{"compound": "amorphous 73.4MgO–20.9In2O3–5.7La2O3 (mol%)", "method": "ML-r2SCAN+rVV10", "remark": "a learned potential made the glass", "modulus of elasticity [GPa]": 112}
{"compound": "amorphous Nb51Fe31Ga11Si7 oxide", "method": "ML-r2SCAN+rVV10", "remark": "a learned potential made the glass", "modulus of elasticity [GPa]": 75}
{"compound": "amorphous 96.9HfO2–3.1Al2O3 (mol%)", "method": "ML-r2SCAN+rVV10", "remark": "a learned potential made the glass", "modulus of elasticity [GPa]": 153}
{"compound": "a-Si62N33H5 (2.336 g/cm3)", "method": "ML-r2SCAN+rVV10", "remark": "a learned potential made the glass", "modulus of elasticity [GPa]": 135}
{"compound": "amorphous Si48Ti28W17Al7 oxynitride with 38% N", "method": "ML-r2SCAN+rVV10", "remark": "a learned potential made the glass", "modulus of elasticity [GPa]": 124}
{"compound": "amorphous 43.9Y2O3–56.1TeO2 (mol%)", "method": "ML-r2SCAN+rVV10", "remark": "a learned potential made the glass", "modulus of elasticity [GPa]": 74}
{"compound": "amorphous 87HfO2–7.9La2O3–5.1Na2O (mol%)", "method": "ML-r2SCAN+rVV10", "remark": "a learned potential made the glass", "modulus of elasticity [GPa]": 125}
{"compound": "a-Hf0.83Al0.09Zr0.08O1.546N0.273", "method": "ML-r2SCAN+rVV10", "remark": "a learned potential made the glass", "modulus of elasticity [GPa]": 157}
{"compound": "amorphous 65BaO–35TiO2 (mol%)", "method": "ML-r2SCAN+rVV10", "remark": "a learned potential made the glass", "modulus of elasticity [GPa]": 48.5}
{"compound": "amorphous Ca27Ni26Zr31B16 alloy", "method": "ML-r²SCAN", "remark": "a learned potential made the glass; the modulus is about 15% above a fully relaxed glass's", "modulus of elasticity [GPa]": 47.0}
{"compound": "amorphous Si53Ba26La21 oxide", "method": "ML-r2SCAN+rVV10", "remark": "a learned potential made the glass", "modulus of elasticity [GPa]": 61}
{"compound": "a-Si0.79Al0.15Sr0.06O0.183N1.122", "method": "ML-r2SCAN+rVV10", "remark": "a learned potential made the glass", "modulus of elasticity [GPa]": 210}
{"compound": "amorphous C55Pb28N17 at 2.565 g/cm³", "method": "ML-r2SCAN+rVV10", "remark": "a learned potential made the glass", "modulus of elasticity [GPa]": 113}
{"compound": "amorphous 67.4SiO2–10.5Al2O3–12.2TiO2–9.9ZrO2 (mol%)", "method": "ML-r2SCAN+rVV10", "remark": "a learned potential made the glass", "modulus of elasticity [GPa]": 74}
{"compound": "amorphous Fe67P17W8In8 alloy", "method": "ML-r²SCAN", "remark": "a learned potential made the glass; the modulus is about 15% above a fully relaxed glass's", "modulus of elasticity [GPa]": 132}
{"compound": "amorphous Sn84Nb16 oxide", "method": "ML-r2SCAN+rVV10", "remark": "a learned potential made the glass", "modulus of elasticity [GPa]": 120}